Machine-learning estimates, not calculations

At the estimated r2SCAN+rVV10 level, CsCl-type TiTc (111) deposited on cubic Pd13Te3 (111) shows a separation work of 5.08 J/m2. According to estimated r2SCAN+rVV10, orthorhombic HfSi2 (010) deposited on orthorhombic Cu3Ge (001) has a separation work of 2.95 J/m2. At the estimated r2SCAN+rVV10 level, P63/mmc Ti2GaN(0001) on Pbcm PbO(100) (remark: this method failed a lab check: work of separation) shows a separation work of 1.04 J/m2. According to estimated r2SCAN+rVV10, body-centered cubic Li (110) deposited on cubic Ba3SnO (111) has a separation work of 1.11 J/m2. According to estimated r2SCAN+rVV10, CsCl-type PrMg (100) deposited on orthorhombic Zn2SnO4 (001) [spinel (100)] (remark: this method failed a lab check: work of separation) has a separation work of 2.98 J/m2. At the estimated r2SCAN+rVV10 level, tetragonal WSi2 (101) deposited on ε-Ni3N (10-11) shows a separation work of 5.31 J/m2. At the estimated r2SCAN+rVV10 level, rhombohedral LiPb (11-20) deposited on monoclinic TaSb2 (20-1) shows a separation work of 0.94 J/m2. According to estimated r2SCAN+rVV10, cubic AgBr (100) deposited on tetragonal La2O2Te (103) has a separation work of 0.84 J/m2. At the estimated r2SCAN+rVV10 level, Cu3Au(111) on Mo2B(101) (CuAl2 structure) (remark: this method has passed no lab check, and failed one on pairs that react) shows an ideal work of separation (W_sep) of 3.49 J/m2. At the estimated r2SCAN+rVV10 level, the MoSi-terminated A15-structured Mo3Si (001)/Re (0001) interface (remark: this method has passed no lab check, and failed one on pairs that react) shows an ideal work of separation (W_sep) of 4.91 J/m2. According to estimated r2SCAN+rVV10, tetragonal CrO2 (101) deposited on trigonal CaI2 (0001) (remark: this method failed a lab check: work of separation) has a separation work of 0.29 J/m2. At the estimated r2SCAN+rVV10 level, L12 Ni3Si (111) deposited on rhombohedral BiI3 (01-12) (remark: this method failed a lab check: work of separation) shows a separation work of 1.22 J/m2. According to estimated r2SCAN+rVV10, cubic La (100) deposited on tetragonal Sr2TiO4 (001) (remark: this method failed a lab check: work of separation) has a separation work of 1.61 J/m2. According to estimated r2SCAN+rVV10, trigonal Li2ZrF6 (10-10) deposited on M-LiTa3O8 (010) has a separation work of 1.08 J/m2. According to estimated r2SCAN+rVV10, rhombohedral Sb (0001) deposited on orthorhombic Au2O3 (100) (remark: this method failed a lab check: work of separation) has a separation work of 2.36 J/m2. According to estimated r2SCAN+rVV10, cubic KZnF3 (100) deposited on tetragonal InGaSb2 (001) [zincblende (100)] has a separation work of 0.61 J/m2.